Machine-learning estimates, not calculations

{"formula": "orthorhombic Nb3B4(001) covered by rhombohedral Sb(0001)", "xc": "estimated r2SCAN+rVV10", "work of separation [J/m²]": 2.37}
{"formula": "Al-terminated V2AlC(0001) covered by Cd(0001)", "xc": "estimated r2SCAN+rVV10", "remark": "this method has passed no lab check, and failed one on pairs that react", "work of separation [J/m²]": 1.42}
{"formula": "cubic CaF2(110) covered by cubic K2O(110)", "xc": "estimated r2SCAN+rVV10", "work of separation [J/m²]": 0.89}
{"formula": "Al3Sc(111) on LiYF4(112) (scheelite structure)", "xc": "estimated r2SCAN+rVV10", "remark": "this method failed a lab check: a work of adhesion's change between two substrates", "work of separation [J/m²]": 0.49}